A fitted model's guesses for materials that may not exist:

When LiBa2Al2F11 (Pmn21) is calculated with ML-r²SCAN shifted to the HSE06 gap, the direct absorption onset at α = 10 μm⁻¹ is 10.53 eV.

We ran ML-r²SCAN+rVV10 with HSE06 band edges on Pmc2₁ AlGaN₂ (100) [wurtzite (11-20)] on Fm3̄m CaF₂ (110), fit 2 and found that its band offset CBM(AlGaN₂) − CBM(CaF₂) is -0.64 eV.

We ran ML-r2SCAN on triclinic Na₆Cu₉(AsO₄)₈ (P1̄) and found that its effective hole mass for density of states calculations is 7.9 mₑ.

We ran ML-r2SCAN on trigonal Sc₂HfN (P321) and found that its R(550 nm) is 45.9 %.

When monoclinic NdH₂AuClO₃ (P2₁/c) is calculated with ML-r2SCAN (remark: 4f levels left out), the r2SCAN Eg w/o SOC is 2.02 eV.

We ran ML-r²SCAN+rVV10 on rhombohedral MnHfSe₃ (R3̄) and found that its magnetization is 0.000 T.

We ran ML-r2SCAN on La4Al4Ga7SiTe16 (Cmc21) and found that its LSPR quality factor −ε′/ε″ (λ = 633 nm) is 0.01.

When orthorhombic Ga₉Rh₈ (Pnma) is calculated with ML-r2SCAN, the centroid of the phonon DOS is 163 cm⁻¹.

We ran ML-r2SCAN on monoclinic Cd₂As₂O₇ (C2/m) and found that its zero-point energy (ZPE) is 68.5 meV per atom.

We ran ML-r2SCAN on SrCa2Zn9 (R-3m) and found that its volume-normalized absorption cross section of a small nanosphere in water (400–700 nm) is 20.7 μm²/μm³.

We ran ML-r²SCAN+rVV10 on Pm3̄m MgAu (111) grown on P4/mmm MnGa (001) and found that its work function difference (MgAu minus MnGa) is 0.17 eV.

We ran ML-r2SCAN on Ti3Ga5 (Pmmm) and found that its bulk modulus is 119 GPa.

When cubic CdMn₇ (Fm3̄m) is calculated with ML-r2SCAN, the ν is 0.226.

When Ba3Mg7Zn6Co9Pd (P-62m) is calculated with ML-r2SCAN, the R(650 nm) is 60.1 %.

When cubic Nb₃SiC (Pm3̄m) is calculated with ML-r2SCAN, the C44 is 80.8 GPa.

When monoclinic Li₈Ga₂Si₃Hg₃Te₁₆ (C2) is calculated with ML-r²SCAN+rVV10, the gravimetric heat capacity at constant volume (298 K) is 0.253 J g⁻¹ K⁻¹.